Estimates for ideal, clean interfaces

Q: What does ML-predicted r²SCAN+rVV10 give for the cubic Cu3TaSe4(110)/orthorhombic CaTiO3(100) interface?
A: The work of interfacial separation is 0.81 J/m².

Q: What does ML-predicted r²SCAN+rVV10 give for Cu(001) on top of ThO2(111) (remark: this method failed a lab check: a work of adhesion's change between two substrates)?
A: The work of separation (WoS) is 1 J/m².

Task: estimate the ML-predicted r²SCAN+rVV10 result for the pyrite-type PdSb2(111)/α-Ga(100) interface.
Answer: work of interfacial separation 2.12 J/m²

Task: estimate the ML-predicted r²SCAN+rVV10 result for the double perovskite Ca3WO6(10-1)/perovskite YScO3(100) interface.
Answer: work of interfacial separation 1.91 J/m²